trigonal KPdIO6 (space group P-31c) was studied in ML-r2SCAN meta-GGA, where its electron effective mass equals 5.7 electron masses. Within ML-r2SCAN meta-GGA, tetragonal Al4Au3Ga (space group P4/mmm) is found to have a plasma frequency of 7.19 eV. Within ML-DD-r2SCANH with spin-orbit coupling, trigonal K2Ga2Fe2O7 (space group P-3) is found to have a predicted band gap of 5.85 eV. non-crystalline SiO2–GeO2–Ta2O5 (66.7 mol% SiO2, 27.5 mol% GeO2, 5.8 mol% Ta2O5) was studied in ML-r2SCAN with HSE06's shift (remark: a learned potential made the glass; this method failed a lab check), where its predicted Tauc gap equals 5.77 eV. trigonal Ra3SrSi2O8 (space group P-3m1) was studied in ML-HSE06 hybrid DFT, where its electronic permittivity equals 3.15. non-crystalline Al0.63La0.37O0.98N0.35 was studied in ML-r2SCAN meta-GGA (remark: a learned potential made the glass), where its static dielectric constant equals 16.3. The Hf_Cl defect in orthorhombic WO2Cl2 (space group Pmc21) was studied in ML-DD-RSH-CAM (remark: further charges may be stable), where its transition level above valence band (+1/0) equals 3.59 eV. the In0.25Ga0.75As0.25Sb0.75/AlP heterojunction grown on InAs(110) was studied in ML-HSE06 with spin–orbit coupling (remark: this method failed a lab check), where its hole barrier from the first layer into the second equals 1.02 eV. Within ML-r2SCAN meta-GGA, orthorhombic TaW6Mo5(110) (space group Immm) is found to have a work function of 4.23 eV. The F_S defect in orthorhombic Cu3NbSe2S2 (space group Cmm2) was studied in ML-r2SCAN with HSE06 band edges (remark: further charges may be stable), where its transition level above valence band (+1/0) equals 1.50 eV. Within ML-r2SCAN+rVV10 with HSE06 band edges, R-3m Bi2GeTe4(0001) on P-4m2 InGaAs2(100) [zincblende (110)] is found to have a valence offset (film less substrate) of -0.39 eV. a film of Pnnm FeAs2(010) on I-4 Cu2ZnSnS4(100) was studied in ML-r2SCAN+rVV10 with HSE06 band edges, where its valence offset (film less substrate) equals -0.18 eV. the AgTaO3/K0.5Ag0.5Ta0.75Sb0.25O3 heterojunction grown on LaScO3(001) was studied in an ML model of a dielectric-dependent hybrid with spin–orbit coupling (remark: this method failed a lab check), where its electron barrier from the first layer into the second equals 0.06 eV. Within ML-r2SCAN meta-GGA, the neutral V_Mg defect in orthorhombic MgP2O6 (space group Pbcn) (under magnesium-rich conditions) is found to have a formation energy of 11.34 eV. Rb2Ce3Bi6PbAu3 (space group Cc) was studied in ML-r2SCAN, quasi-harmonic to first order, where its mean linear thermal expansion at 300 K by r2SCAN equals 18.5 10⁻⁶/K. Within ML-r2SCAN+rVV10, the Fm-3m PtSn2(111)/Ia-3 La2O3(110) interface (remark: this method failed a lab check) is found to have a work of separation of 0.93 J/m². Within ML-r2SCAN meta-GGA, orthorhombic V3Mn4Al (space group Pmmm) is found to have a phonon-limited resistivity at 300 K of 22.6 μΩ cm. Within ML-r2SCAN meta-GGA, the (112) surface of Ba2In2O5 (space group I422) is found to have a surface energy of 0.93 J/m². The Mg_Lu defect in monoclinic Lu(SeO3)F (space group P21/m) was studied in ML-r2SCAN with HSE06 band edges (remark: further charges may be stable), where its transition level above valence band (0/-1) equals 1.44 eV. Within ML-r2SCAN meta-GGA, orthorhombic SmWN3 (space group Pna21) is found to have a hole mass of 1.40 m_e. trigonal Li3Be2ZnAs3 (space group P3m1) was studied in ML-r2SCAN+rVV10, where its mean lattice thermal conductivity with one isotope of each element at 300 K by the Boltzmann equation in r2SCAN equals 5.1 W/(m K). Within ML-r2SCAN meta-GGA, non-crystalline Sb44S30Ge26 (remark: a learned potential made the glass) is found to have a static dielectric constant of 28.2. orthorhombic CsTmZnSe3 (space group Cmcm) was studied in ML-HSE06 hybrid DFT (remark: 4f levels left out), where its predicted band gap equals 3.11 eV. Within ML-r2SCAN+rVV10 with HSE06 band edges, the Si-ended La2SiO5(010) (X1 oxyorthosilicate type)–Cr(110) interface is found to have an electron barrier of 1.84 eV.